Estimates for ideal, clean interfaces

crystal, theory, remark, W_sep [J/m²]
La (001) bonded to BaO (110), ML-r2SCAN+rVV10, this method failed a lab check: a work of adhesion's change between two substrates, 1.4
Fm-3m GdSb(100) on Fm-3m PbSe(110), ML-r2SCAN+rVV10, this method failed a lab check: work of separation, 0.9
Li (110) bonded to PtSi (111), ML-r2SCAN+rVV10, "this method has passed no lab check, and failed one on pairs that react", 2.5
NbN (100) [Fm-3m]/PtSn2 (111) [Fm-3m] junction, ML-r2SCAN+rVV10, -, 1.2
Bi (01-15) [R-3m]/Pt (100) [Fm-3m] junction, ML-r2SCAN+rVV10, -, 2.7
Fm-3m PtSn2(110) on Pnma NdScO3(100), ML-r2SCAN+rVV10, this method failed a lab check: work of separation, 0.8
RuB2 (100) [Pmmn]/SrMg2N2 (0001) [P-3m1] junction, ML-r2SCAN+rVV10, this method failed a lab check: work of separation, 2.4
LaZn (100) [Pm-3m]/LiC (011) [Immm] junction, ML-r2SCAN+rVV10, this method failed a lab check: work of separation, 1.1